Machine-learning estimates, not calculations

Crystal & Symmetry & Case & Theory & Migration barrier [eV] \\
\hline
3C-SiC & F-43m & Si-vacancy-assisted migration of Si-site Fe, +3 charge state & estimated r²SCAN & 5.72 \\